Machine-learning estimates, not calculations

{"compound": "monoclinic ZrO2", "space_group": "P21/c", "system": "complex of interstitial Fe and Cl on the O sublattice at nearest-neighbour separation", "method": "estimated HSE06", "remark": "shallow levels aren't counted", "(+2/+1) level measured from the valence band maximum [eV]": 3.4}
{"compound": "GaN", "system": "interstitial Cr atoms with charge +1, wurtzite", "method": "surrogate r2SCAN", "migration enthalpy [eV]": 1.39}
{"compound": "periclase (MgO)", "system": "substitutional lithium on the magnesium sublattice paired with a Ni_i interstitial", "method": "estimated HSE06", "reaction energy gain for Li_Mg(-1) + Ni_i(+1) → Li_Mg–Ni_i(0) [eV]": 0.91}
{"compound": "Al2O3", "space_group": "R-3c", "system": "interstitial S diffusion, corundum, charge 0", "method": "ML-predicted r2SCAN", "long-range migration barrier [eV]": 1.52}